ML estimates for known or invented materials:

crystal & space group & functional & remark & result \\
\hline
TaNi₂ in contact with GaP(100) & - & ML-r2SCAN with HSE06 band edges & this method failed a lab check & Schottky barrier Φn 1.19 eV \\
tetragonal NiLa₆Se₄ & I4/mmm, #139 & ML-DFT (r2SCAN) & - & B0 62 GPa \\